Estimates, from a fitted model

# ML-estimated thermal conductivity κ [W/(m K)]
Li5Zn2O5: 6.2
LuMn0.55Fe0.45O3: 3.36
SbClO2F8: 1.00
KFeGe3O8: 3.41
Hf3Pd3In4: 11.2
Cd0.64Zn0.36Te: 2.45
Hf0.8Zr0.2Cl4: 1.10
GePSe3: 2.06
RbScAg4S4O14: 0.72
TlSbO2: 2.03
NaSrO2: 3.85
Zr0.61Mo0.39: 15.2
MnC6SN4O: 3.48
RbPrTe2S8: 0.80
Nb3FeTe0.2S5.8: 2.70
YbMoSe4Cl: 1.20
Na2Zn3O4: 5.4
Ba4P2O: 0.84
Gd5Ti2AgS5O7: 1.58
In0.5Au0.5Cl2: 0.72
LaAlS3: 1.66
TiCoAs: 10.1
CdSiN2: 14.3
Yb3Al5Se12: 1.37
Cs1.7Rb0.3SnCl6: 0.75
NaK6Ru3Br19: 0.55
K14Sn3PdBr22: 0.407
K2Mg5P4O16: 2.70
Sr3Cr6Ga3Sb3As8: 2.24
Ga2Ge6Co5 (Pbam): 24.9
Sr5Bi3: 1.09
Pb0.1Sn0.9S0.92: 0.78